{"compound": "Li(110) (Im-3m)/YNi2(111) (Fd-3m) interface", "method": "ML-r2SCAN+rVV10", "contact potential [eV]": -0.5}
{"compound": "Be2K4SeS3", "space_group": "No. 72", "method": "ML-r2SCAN+rVV10 shifted to the HSE06 gap", "refractive index at long wavelengths": 1.9}